In place of calculations or measurements, all entries below give a machine-learned model's estimate of what the named method would yield. Some random noise has been added.

For the stepwise interstitial binding energy for the defect in Ge made by adding one Al atom in an interstitial position to a vacancy with two P on neighbouring lattice sites (remark: all defects neutral), the surrogate HSE06 value is 5.5 eV.
According to surrogate HSE06, the pair stabilization energy (energy saved by combining two neutral defects into a neutral complex) for interstitial Ni paired with the Ta_i defect at nearest-neighbour distance in Ge (Fd-3m) equals about 1.2 eV.
We consider Y at a site normally held by Si directly beside the Br-on-Si substitution in silicon, for which the surrogate HSE06 neutral-pair binding energy (positive when the pair is more stable than its separate neutral parts) is 3.1 eV.
The predicted full dissociation energy (cost of separating the cluster into a vacancy and individual dopants, all neutral) for a complex of one vacancy and three Bi and one Mg on adjoining lattice sites in Ge, using surrogate HSE06, is 6.2 eV.
As for an empty Si lattice site in the first coordination shell of Zn on the Ge sublattice in SiGe, the binding energy (separated minus paired, all defects neutral) with surrogate HSE06 comes out at 1.4 eV.
Evaluating the sequential binding energy (energy with which the preformed neutral cluster holds one further neutral interstitial) for an extra H atom between lattice sites held at the vacancy-centred CV cluster in Ge with surrogate HSE06 gives about 3.28 eV.
Our surrogate HSE06 estimate of the defect binding energy (pair and separate parts all uncharged, positive means bound) for the Pd_Ge substitutional defect immediately neighbouring the F_Ge substitutional defect in Ge (Fd-3m) is about 1.78 eV.
The entry for the nearest-neighbour pair of Au on a host lattice site and Fe on the Ge sublattice in germanium records the surrogate HSE06 defect-pair binding energy (all species neutral, positive for attraction) as 0.46 eV.
In the case of one Hf atom in an interstitial position directly beside the Sr-on-Ge substitution in germanium, the pair binding energy (neutral charge states, negative if unbound) from surrogate HSE06 is 2.4 eV.
Note on the Zr interstitial paired with F at a site normally held by Ge at nearest-neighbour distance in Ge: defect-pair binding energy (all species neutral, positive for attraction) with surrogate HSE06 is about 2.58 eV.
According to surrogate HSE06, the complex binding energy (sum of the two neutral formation energies minus that of the neutral pair) for a pair of adjacent defects in SiGe, ordered as zinc blende (the real alloy is random) comprising Ba occupying one Ge site and the Ru_i defect equals about 3.0 eV.
For an interstitial Al atom attached to a complex of one vacancy and two As on adjoining lattice sites in Si, the surrogate HSE06 interstitial trapping energy (energy before capture minus energy after, neutral charge states throughout) is 5.2 eV.
Surrogate HSE06 | Fe at a site normally held by Ge next to the Be_Si substitutional defect in SiGe, ordered as zinc blende (the real alloy is random) (remark: all defects neutral) | pair binding energy | about 0.4 eV
The entry for one Mn atom in an interstitial position and the O_i defect in adjacent positions in the SiGe lattice records the surrogate HSE06 pair binding energy (neutral charge states, negative if unbound) as about 0.6 eV.
Within the surrogate HSE06 approximation, the cluster binding energy (isolated neutral vacancy and dopants minus the neutral cluster) for a single InN2V defect in germanium takes the value 4.38 eV.
